{"compound": "yttrium silver silicide YAg6Si2", "space_group": "P4/mmm, no. 123", "method": "ML-r²SCAN", "shear elastic modulus [GPa]": 33.8}
{"compound": "MgAu2(SO4)4", "space_group": "C2/m, no. 12", "method": "ML-GW (G₀W₀@r2SCAN)", "estimated energy band gap [eV]": 4.75}
{"compound": "ZrSiSe contact to monolayer BiOCl", "method": "ML-r2SCAN+rVV10", "unrelaxed work of separation W_sep [J/m2]": 0.22}
{"compound": "Zn8TeSe2S5", "space_group": "Cc, no. 9", "method": "ML-r2SCAN+rVV10", "effective mass (holes) [m_0]": 0.73}
{"compound": "Zr3Si2 deposited on GaN(10-10)", "method": "ML-r2SCAN with HSE06 band edges", "remark": "this method failed a lab check", "n-type Schottky barrier [eV]": 0.77}
{"compound": "ZnAg6HgTe3S3", "space_group": "P2_1/c, no. 14", "method": "ML-r²SCAN", "r2SCAN high-frequency relative permittivity": 11.9}
{"compound": "intermetallic TaNi6Zn5(100) slab", "space_group": "P4_332, no. 212", "method": "ML-r²SCAN", "WF [eV]": 4.51}
{"compound": "Cu3Au(111) on Ta2Si(101) (CuAl2 structure)", "method": "ML-r2SCAN+rVV10", "remark": "this method failed a lab check", "work of separation [J/m2]": 3.52}
{"compound": "glassy Si67Ge18P15", "method": "ML-r²SCAN", "remark": "a learned potential made the glass", "formation energy [eV per atom]": 0.16}
{"compound": "glassy Al94N6 (mass density 2.336 g cm⁻³)", "method": "ML-r2SCAN+rVV10", "remark": "a learned potential made the glass", "formation energy [eV per atom]": 0.04}
{"compound": "glassy In2O3-SiO2-Ga2O3 (molar ratio 37.3:50.7:11.9)", "method": "ML-r2SCAN+rVV10", "remark": "a learned potential made the glass", "elastic modulus [GPa]": 92}
{"compound": "orthorhombic As2O5(100) covered by zircon-type NbBO4(110)", "method": "ML-r2SCAN+rVV10", "remark": "this method failed a lab check", "work of separation [J/m2]": 1.05}
{"compound": "nickel gallium oxide Ni3Ga4O9", "space_group": "P-1, no. 2", "system": "(001) face, from the bulk band edges", "method": "ML-r²SCAN", "valence band maximum below the vacuum level [eV]": 6.04}
{"compound": "monolayer SnS on CoSi2(110)", "method": "ML-r2SCAN+rVV10", "unrelaxed work of separation W_sep [J/m2]": 1.46}
{"compound": "intermetallic La3CoY", "space_group": "C2/m, no. 12", "method": "ML-PBEsol", "ρ(300 K) [uOhm cm]": 181}
{"compound": "magnesium titanium oxide Mg2Ti7O16", "space_group": "R-3, no. 148", "system": "migration of the magnesium vacancy, ion charge: 2, path: the easiest", "method": "ML-r2SCAN on a learned potential's paths", "migration energy ΔEm [eV]": 1.19}